Properties predicted by machine learning for materials that may not exist (not simulated directly)

* ZrAl3 on SiGe(001): ML-r2SCAN with HSE06 band edges (remark: this method failed a lab check) n-SBH 0.48 eV
* Hf₅Si₃/Si(110) Schottky contact, with Zr segregation: ML-r2SCAN with HSE06 band edges (remark: this method failed a lab check) n-SBH 0.34 eV
* Hf₂Au/Si(001) Schottky contact, with Pd segregation: ML-r2SCAN with HSE06 band edges (remark: this method failed a lab check) n-SBH 0.39 eV
* ScCu/α-Ga₂O₃(0001) Schottky contact: ML-r2SCAN with HSE06 band edges (remark: this method failed a lab check) n-SBH -0.08 eV
* Ti₃SiC₂/Si(001) Schottky contact, with Li segregation: ML-r2SCAN with HSE06 band edges (remark: this method failed a lab check) n-SBH 0.32 eV
* Hf₂Au/Si(001) Schottky contact: ML-r2SCAN with HSE06 band edges (remark: this method failed a lab check) n-SBH 0.27 eV
* Zr2Si on BAs(001): ML-r2SCAN with HSE06 band edges (remark: this method failed a lab check) n-SBH 1.09 eV
* MgY on diamond(110): ML-r2SCAN with HSE06 band edges (remark: this method failed a lab check) n-SBH 4.32 eV
* Er₅Ga₃/Ge(110) Schottky contact: ML-r2SCAN with HSE06 band edges (remark: this method failed a lab check; 4f levels left out) n-SBH 0.50 eV
* NiSb/diamond(001) Schottky contact: ML-r2SCAN with HSE06 band edges (remark: this method failed a lab check) n-SBH 4.48 eV
* NbPd₃/ZnO(0001) Schottky contact: ML-r2SCAN with HSE06 band edges (remark: this method failed a lab check) n-SBH -0.54 eV
* Pd5B2 on 3C-SiC(001): ML-r2SCAN with HSE06 band edges (remark: this method failed a lab check) n-SBH 0.61 eV
* Zr₂Ni/N-terminated diamond(001) Schottky contact: ML-r2SCAN with HSE06 band edges (remark: this method failed a lab check) n-SBH 3.57 eV
* Ti₂Cu₃/4H-SiC(0001̄) Schottky contact: ML-r2SCAN with HSE06 band edges (remark: this method failed a lab check) n-SBH 1.17 eV
* HfZn₂/ZnO(0001̄) Schottky contact: ML-r2SCAN with HSE06 band edges (remark: this method failed a lab check) n-SBH 0.18 eV
* HfPd₃/InGaAs₂(001) Schottky contact: ML-r2SCAN with HSE06 band edges (remark: this method failed a lab check) n-SBH 0.02 eV